Surrogate-model predictions

Compound & Symmetry & System & Functional & Remark & Result \\
\hline
cubic diamond (C) & - & extra F atom between lattice sites next to the V_C defect & ML-predicted HSE06 & shallow levels aren't counted & thermodynamic charge transition level (+1/0) from the valence band 0.82 eV \\
h-BN & P63/mmc & substitutional zinc on the boron sublattice beside yttrium in place of one boron atom & estimated HSE06 & shallow levels aren't counted & location of ε(+1/0) above the valence band edge 0.9 eV \\
zinc-blende GaP & F-43m & complex of O at a site normally held by P and the Na-on-Ga substitution at nearest-neighbour separation & estimated HSE06 & shallow levels aren't counted & 0/-1 level, VBM-referenced 0.24 eV \\
diamond-cubic Ge & Fd-3m & nearest-neighbor pair of substitutional tellurium on the germanium sublattice and arsenic at a germanium site & surrogate HSE06 & shallow levels aren't counted & +3/+2 charge-state transition energy above the VBM 0.14 eV \\